| Formula | Symmetry | System | Method | Ionization potential [eV] |
|---|---|---|---|---|
| (2 0 -1)-oriented In2F3 surface | C2/m, monoclinic | from the bulk band edges | ML-r²SCAN | 4.98 |